Estimated by a model fitted to DFT

ML-r2SCAN+rVV10 predicts that Pm-3m VTc(111) on C2/m TaTe2(20-1) has an ideal work of separation of 1.84 J/m^2.
ML-r2SCAN+rVV10 predicts that P-3m1 Ti2O(0001) on Pnma YCuS2(001) (remark: this method failed a lab check: work of separation) has an ideal work of separation of 2.2 J/m^2.
ML-r2SCAN+rVV10 gives cubic LaRh₂(110) covered by hexagonal LaCu₂(101̄0) an ideal work of separation of 3.17 J/m^2.
ML-r2SCAN+rVV10 predicts that Cmc21 Ag5SbS4(110) on P63/mmc Li3P(10-10) has an ideal work of separation of 0.56 J/m^2.
ML-r2SCAN+rVV10 predicts that orthorhombic SrZrO₃(001) covered by cubic PbF₂(110) has an ideal work of separation of 1.38 J/m^2.
ML-r2SCAN+rVV10 predicts that monoclinic CuAl(112̄) covered by hexagonal MgB₂(101̄1) has an ideal work of separation of 2.51 J/m^2.
ML-r2SCAN+rVV10 predicts that monoclinic In₆S₇(100) covered by cubic SiGe(110) has an ideal work of separation of 1.6 J/m^2.
ML-r2SCAN+rVV10 gives cubic LaMg₂(100) covered by L12 TmIn₃(110) an ideal work of separation of 2.11 J/m^2.
ML-r2SCAN+rVV10 predicts that orthorhombic Ag₂BaSnS₄(100) covered by α-Co₂Si(101) (remark: this method failed a lab check: work of separation) has an ideal work of separation of 2.06 J/m^2.
ML-r2SCAN+rVV10 predicts that trigonal CaZn₂As₂(101̄1) covered by hexagonal Sr(101̄1) (remark: this method failed a lab check: work of separation) has an ideal work of separation of 1.33 J/m^2.
ML-r2SCAN+rVV10 predicts that I41/amd YSi2(103) on Fm-3m Rh2P(100) has an ideal work of separation of 5.09 J/m^2.
ML-r2SCAN+rVV10 predicts that orthorhombic RuP₂(010) covered by tetragonal SrNb₄O₆(001) (remark: this method failed a lab check: work of separation) has an ideal work of separation of 1.37 J/m^2.